Estimated by a model fitted to DFT

Crystal, Case, Theory, Result
fluorite CeO2, In_Ce-Li_i complex, ML-HSE06, binding energy of the pair in charge state +1 0.55 eV
bulk 2H-MoS2, O_S-Y_Mo complex, surrogate HSE06, reaction energy gain for O_S(0) + Y_Mo(-1) → O_S–Y_Mo(-1) 0.82 eV